Surrogate-model predictions

| compound | functional | ideal work of separation [J m⁻²] |
|---|---|---|
| Cu(111) (Fm-3m) deposited on Ta3S2(010) (Aem2) | ML-r2SCAN+rVV10 | 1.05 |